Estimated by a model fitted to DFT

Within surrogate r2SCAN+rVV10, the ZrTe(10-10)/Fe(100) interface is found to have a work of separation (WoS) of 1.58 J m⁻². Pm-3m ZrIr3(111) on I4/mcm Mo5Si3(101) was studied in surrogate r2SCAN+rVV10, where its work of separation (WoS) equals 4.94 J m⁻².